crystal; symmetry; system; method; result
LaPdGa6; P4/mmm; (1 1 5) surface plane; ML-DFT-r2SCAN; work function 4.2 eV
Mg7Zr8NiO24; Pm; (100) surface, from the bulk band edges; ML-DFT-HSE06; ionization potential 6.6 eV
Mg7PdS2O12; F-43m; -; ML-r²SCAN, quasi-harmonic to first order; mean linear thermal expansion at 300 K by r2SCAN 9 10⁻⁶/K
Li2Zr3Ti15C27; C2/m; -; ML-DFT-r2SCAN; resistivity at 300 K 41 μΩ cm